Estimated by a model fitted to DFT

ML-predicted r2SCAN gives the Al_Zr–V_Zr complex carrying total charge -5 in ZrO2 in P21/c (monoclinic) a migration enthalpy of 2.57 eV.

ML-estimated r2SCAN predicts that interstitial P, q = +1 in Y2O3 (bixbyite) has a long-range migration barrier of 1.41 eV.